Machine-learning estimates, not calculations

{"compound": "P4/mmm K2PdCl4(001) on R-3c AlF3(01-12)", "method": "ML-r2SCAN+rVV10", "W_sep [J/m²]": 0.17}
{"compound": "Sc2O3(100) on AuI(001)", "method": "ML-r2SCAN+rVV10", "W_sep [J/m²]": 0.55}
{"compound": "Pd3Sn(110) on KCuO2(110)", "method": "ML-r2SCAN+rVV10", "remark": "this method failed a lab check: work of separation", "W_sep [J/m²]": 1.16}
{"compound": "Ba3P2O8(0001) on MgI2(0001)", "method": "ML-r2SCAN+rVV10", "W_sep [J/m²]": 0.22}
{"compound": "PrHg(110) on K2SO4(001)", "method": "ML-r2SCAN+rVV10", "remark": "this method failed a lab check: work of separation", "W_sep [J/m²]": 0.46}
{"compound": "NaBr(110) on CuPN2(110)", "method": "ML-r2SCAN+rVV10", "W_sep [J/m²]": 0.43}
{"compound": "Ti2AlN(0001) on Cr3Si(100)", "method": "ML-r2SCAN+rVV10", "W_sep [J/m²]": 4.92}
{"compound": "TaB2(10-11) on TiB(210)", "method": "ML-r2SCAN+rVV10", "W_sep [J/m²]": 3.81}
{"compound": "ZrGe2(021) on Hf3AlN(001)", "method": "ML-r2SCAN+rVV10", "W_sep [J/m²]": 2.67}
{"compound": "ScPO4(100) covered by Al(001)", "method": "ML-r2SCAN+rVV10", "remark": "this method failed a lab check: a work of adhesion's change between two substrates", "W_sep [J/m²]": 0.58}
{"compound": "Cmcm TaB(111) on P42/mnm RuO2(101)", "method": "ML-r2SCAN+rVV10", "W_sep [J/m²]": 4.16}
{"compound": "I4/mcm Cr5B3(101) on Fm-3m Co2FeAl(110)", "method": "ML-r2SCAN+rVV10", "W_sep [J/m²]": 4.67}
{"compound": "Be(10-10) on TeO2(101)", "method": "ML-r2SCAN+rVV10", "remark": "this method failed a lab check: work of separation", "W_sep [J/m²]": 1.66}
{"compound": "FePd(001) on Pt(100)", "method": "ML-r2SCAN+rVV10", "W_sep [J/m²]": 5.7}
{"compound": "P63mc CdSe(10-10) on I4/mmm Sr4P2O(101)", "method": "ML-r2SCAN+rVV10", "W_sep [J/m²]": 0.88}
{"compound": "TaTe2(20-1) on LuNiSb(110)", "method": "ML-r2SCAN+rVV10", "remark": "this method failed a lab check: work of separation", "W_sep [J/m²]": 0.99}
{"compound": "InBi(001) on Hf3Si2(110)", "method": "ML-r2SCAN+rVV10", "W_sep [J/m²]": 2.33}
{"compound": "TiAl-terminated Ti3AlN(001) covered by Al(001)", "method": "ML-r2SCAN+rVV10", "remark": "this method has passed no lab check, and failed one on pairs that react", "W_sep [J/m²]": 2.46}
{"compound": "CoPt(001) on Y2Ti2O7(100)", "method": "ML-r2SCAN+rVV10", "remark": "this method failed a lab check: work of separation", "W_sep [J/m²]": 1.55}
{"compound": "TiS3(101) on Sr3P2O8(01-15)", "method": "ML-r2SCAN+rVV10", "W_sep [J/m²]": 0.45}
{"compound": "Ta2Se(001) on MgCu2(111)", "method": "ML-r2SCAN+rVV10", "W_sep [J/m²]": 0.98}
{"compound": "I4/mmm Bi2O2Te(112) on Fdd2 Sr3P4(010)", "method": "ML-r2SCAN+rVV10", "W_sep [J/m²]": 1.05}
{"compound": "Pt2Te3(0001) on NbGe2(10-11)", "method": "ML-r2SCAN+rVV10", "W_sep [J/m²]": 1}
{"compound": "Ti(0001) on ferroelectric orthorhombic HfO2(210)", "method": "ML-r2SCAN+rVV10", "remark": "this method failed a lab check: work of separation", "W_sep [J/m²]": 2.53}